Estimates, from a fitted model

# ML-estimated C44 [gigapascals]; ML-estimated Debye temperature [K]; ML-estimated highest phonon frequency [meV]; ML-estimated volume per atom [Å³]
VNbNi = 72, 378, 42.1, 14.2
FeI₃ = 7.6, 120, 26.5, 36
ZrZn₀.₉₅Ti₀.₀₅Ni₄ = 87, 400, 40.7, 13.0
BaSi4 = 37.1, 376, 54.9, 22
Cs₃Bi₀.₅₄Sb₁.₄₆Br₉ = 8.1, 127, 25.9, 38
CaB = 29.8, 455, 84.5, 21
Ca2Sc3VN6 = 82, 572, 97.0, 12.6
BaFeO2 = 40.1, 337, 73.2, 16.1